Output of a DFT surrogate for known or invented materials

At the ML-DFT (r2SCAN) level, amorphous SiO2/HfO2 with an oxide layer of 50% Sc and 50% Tc (remark: a learned potential made the glass; this method failed a lab check; the HfO2 is largely crystalline) shows a threshold voltage shift of -0.217 V. At the ML-DFT (r2SCAN) level, orthorhombic Ga1 Li1 Si2 in No. 44 shows a directionally averaged lattice thermal conductivity κl at 300 K for a monoisotopic composition (Peierls–Boltzmann equation, r2SCAN) of 8.0 W/mK. At the ML-DFT (r2SCAN) level, crystalline Mo3WC4 on amorphous HfSiO4 (remark: a learned potential made the glass) shows an unrelaxed work of separation of 0.74 J/m^2. According to ML-r2SCAN+rVV10, triclinic Sr(BrO4)2·4H2O in No. 2 has a CBM effective mass of 0.77 m_0.